Neural-network predictions for possibly hypothetical materials (not first-principles results):

We ran ML-r²SCAN on a neutral Pr vacancy in La6Pr5Zn2Ni35 (R-3m) (Pr-rich) and found that its formation energy is 2.67 eV. We ran ML-r²SCAN on a neutral N vacancy in CaErN (P42/mmc) (N-rich) and found that its formation energy is 4.18 eV. When a Va$_{O}$ (q = 0) center in monoclinic magnesium tungstate (P2/c, No. 13) (O-rich conditions) is calculated with ML-r²SCAN, the formation energy is 5.63 eV. When a Va$_{C}$ (q = 0) center in tetragonal C$_{12}$Ge$_{3}$Sc$_{3}$Zr$_{11}$ (I4$_{1}$/amd, No. 141) (C-rich conditions) is calculated with ML-GGA-PBEsol, the formation energy is 0.78 eV. When a Va$_{O}$ (q = 0) center in tetragonal Ag$_{6}$GeMoO$_{8}$ (I4$_{1}$/amd, No. 141) (O-rich conditions) is calculated with ML-r²SCAN, the formation energy is 2.49 eV. We ran ML-r2SCAN+U on a neutral Sc vacancy in Sr3ScPO6 (R-3c) (Sc-rich) and found that its formation energy is 6.61 eV. We ran ML-r2SCAN+rVV10 on a Va$_{Cr}$ (q = 0) center in tetragonal BiCrSe (P4/nmm, No. 129) (Cr-rich conditions) and found that its formation energy is 0.47 eV. We ran ML-r²SCAN on a Va$_{Ni}$ (q = 0) center in orthorhombic Ca$_{2}$Ni$_{3}$ (Immm, No. 71) (Ni-rich conditions) and found that its formation energy is 0.70 eV. When a Va$_{Mg}$ (q = 0) center in tetragonal Ge$_{2}$MgPt$_{4}$ (I4$_{1}$/amd, No. 141) (Mg-rich conditions) is calculated with ML-r2SCAN+U, the formation energy is 2.56 eV. When a Va$_{Ni}$ (q = 0) center in hexagonal CaNiPd$_{2}$ (P6$_{3}$/mmc, No. 194) (Ni-rich conditions) is calculated with ML-r²SCAN, the formation energy is 0.41 eV. We ran ML-r²SCAN on a Va$_{O}$ (q = 0) center in rhombohedral C$_{8}$MgO$_{8}$Zr$_{12}$ (R$\bar{3}$m, No. 166) (O-rich conditions) and found that its formation energy is 5.78 eV. When a Va$_{I}$ (q = 0) center in tetragonal Ag$_{2}$I$_{9}$Na$_{2}$PaRb (P4$_{2}$/mnm, No. 136) (I-rich conditions) is calculated with ML-r2SCAN+rVV10, the formation energy is 2.26 eV. We ran ML-r²SCAN on a neutral Zn vacancy in Ca8PtZn2 (Cm) (Zn-rich) and found that its formation energy is 0.60 eV. We ran ML-r²SCAN on a Va$_{O}$ (q = 0) center in orthorhombic H$_{2}$Na$_{4}$O (Pbam, No. 55) (O-rich conditions) and found that its formation energy is 5.17 eV. When a neutral Pd vacancy in ScPdB (P-62m) (Pd-rich) is calculated with ML-r²SCAN, the formation energy is 2.34 eV. We ran ML-r²SCAN on a Va$_{Al}$ (q = 0) center in rhombohedral AlHf$_{2}$Mn$_{3}$ (R$\bar{3}$m, No. 166) (Al-rich conditions) and found that its formation energy is 3.22 eV.